Estimates for ideal, clean interfaces

ML-r2SCAN+rVV10 gives Pm-3m Ni3Si(111) on P-3m1 HfSe2(0001) (remark: this method failed a lab check: work of separation) a W_sep of 0.87 J/m^2.

ML-r2SCAN+rVV10 gives γ′-Cu3Al(021) on a monoclinic NbAs2(10-1) substrate a W_sep of 2.01 J/m^2.